Surrogate-model predictions

Formula, Theory, Remark, Work of separation [J/m²]
orthorhombic CaTiO3(001) on a rhombohedral AlF3(10-14) substrate, estimated r²SCAN+rVV10, -, 1.46
hexagonal Mg(0001) on a cubic SrCl2(110) substrate, estimated r²SCAN+rVV10, this method failed a lab check: work of separation, 0.24